Estimates, from a fitted model

ML-estimated band gap [eV]:
Rb0.8Cs0.2Br | 6.77
Si0.76Ge0.19Se | 1.75
WSe0.08S0.92O | 1.81
BaP4O11 | 7.55
Tb0.34Yb0.66PO4 (I41/amd) | 4.31
SrAl12O19 | 7.58
SnSb2O6 | 2.75
HfSnO3 (Pbam) | 2.73
SrScGe4N7 | 3.40
RbMo4BO14 | 2.70
CuAl0.63Ga0.37Te2 | 1.63
N3H10SbO | 4.21
In2HgO3.6Se0.4 | 1.89
GaAgS2O8 | 4.98
Mo0.47W0.53S2 | 2.02
RbI3 | 1.69
Na2NiPdBr6 | 1.65
NaCa3SbO6 (R-3c) | 4.53
Li3Hf2AlSeN4 | 2.72
CdAg2SnSe3S | 1.31
K2Nd1.3La0.7Ti3O10 | 3.38
Cr0.015Bi0.985O0.78Se0.22 | 0.79
HfZnS3 (Pnma) | 2.25
TaIrPb | 1.50
Cs2KYbCl6 | 3.88
Cs2SnCuSe4 | 1.53
Na2.95Li0.05As | 1.05
Hg0.05Ba0.95GdCuS3 | 2.32
Cd0.94Be0.06Se | 1.88
Sr2TbInSe5 (Cmc21) | 2.31
MnHgS2O6 | 3.72
TbCa2N5 | 1.61